1. YIn3N4 (P2/c): ML-r2SCAN meta-GGA electronic permittivity 8.6
2. Ba3BP3 (11-20) surface (P63/m): ML-r2SCAN meta-GGA ionization potential 2.82 eV
3. NiAgAuMg (Pmmm): ML-r2SCAN meta-GGA formation energy -0.21 eV/atom
4. C2/c CaGa4O7(20-1) on F-43m InP(110): ML-r²SCAN+rVV10 (remark: this method failed a lab check) work of separation 1.08 J/m²
5. amorphous Ge-In-O (cation ratio Ge:In = 71:29): ML-r2SCAN meta-GGA (remark: a learned potential made the glass) static dielectric constant 9.6
6. RbLiZnO2 (I-4m2), temperature: 300 K: ML-r2SCAN meta-GGA isotopically pure lattice thermal conductivity 3.9 W/(m K)
7. Cu2HgGeS4 (001) on top of Ba2NF (10-14): ML-r²SCAN+rVV10 with HSE06 band edges valence offset (film less substrate) -0.39 eV
8. PbVO3 (R-3), temperature: 300 K: ML-r²SCAN+rVV10 isotopically pure lattice thermal conductivity 6.0 W/(m K)
9. BaIn(AsO4)2 (C2/m): ML-DFT (PBEsol) shear modulus 24.0 GPa
10. NiPt (100) surface (Pmma): ML-r2SCAN meta-GGA work function 5.16 eV
11. SiO2–W3Cu interface: ML-r2SCAN meta-GGA (remark: a learned potential made the glass; this method failed a lab check) effective work function 4.10 eV
12. LaCa3 (P63/mmc): ML-r2SCAN meta-GGA formation energy 0.04 eV/atom
13. BaIn5Al (I4/mmm): ML-r2SCAN meta-GGA formation energy -0.28 eV/atom
14. Y (0001) contact to ML GaS: ML-r²SCAN+rVV10 unrelaxed work of separation 5.50 J/m²
15. Pt3Sn (111) contact to ML PdS2: ML-r²SCAN+rVV10 unrelaxed work of separation 1.09 J/m²
16. Sr3YSn (Pmmn): ML-r2SCAN meta-GGA formation energy -0.35 eV/atom
17. Ag (100)/TiAl3 (001) interface: ML-r²SCAN+rVV10 (remark: this method failed a lab check) work of separation 2.71 J/m²
18. Cs2RuBr5Cl (I4mm): ML-r²SCAN+rVV10 hole mass 3.5 m_e
19. RbBaSiO3(OH) (P21): ML-r2SCAN meta-GGA bulk modulus 57 GPa
20. CaPdMoO6 (P312): ML-r2SCAN meta-GGA bulk modulus 108 GPa
21. Sr4FeVO8 (P4/mmm): ML-r²SCAN+U formation energy -2.82 eV/atom
22. ScSnO2F (P4mm): ML-r2SCAN meta-GGA formation energy -2.88 eV/atom
23. Pd (100) contact to ML SnS: ML-r²SCAN+rVV10 with HSE06 band edges (remark: this method failed a lab check) electron barrier 0.84 eV
24. Pb3PtTi2O9 (Cm), point defect V_Pt, at the defect's most favorable μ limit: ML-r²SCAN with HSE06 band edges (remark: further charges may be stable) formation energy with Fermi level in mid gap 0.28 eV
25. amorphous Si-La-B-O (cation ratio Si:La:B = 68:21:11): ML-r2SCAN meta-GGA (remark: a learned potential made the glass) static dielectric constant 7.36
26. amorphous iron-tungsten-scandium-boron (52 at.% Fe, 23 at.% W, 8 at.% Sc and 17 at.% B): ML-r2SCAN meta-GGA (remark: a learned potential made the glass) formation energy 0.13 eV/atom
27. AgGe2BO6 (C2/c): ML-r2SCAN meta-GGA hole mass 7.6 m_e
28. TaN (10-10) (P-6m2)/Ta (100) interface: ML-r²SCAN+rVV10 (remark: this method failed a lab check) work of separation 3.78 J/m²
29. Mo (110) contact to ML BiOCl: ML-r²SCAN+rVV10 unrelaxed work of separation 0.89 J/m²
30. KLi2Ti6In9 (100) surface (Pnnm): ML-r2SCAN meta-GGA work function 3.35 eV
31. MnAs (Pnma): ML-r2SCAN meta-GGA resistivity at 300 K 40.6 μΩ cm
32. AgAuSn6 (R-3): ML-r2SCAN meta-GGA plasma frequency 6.27 eV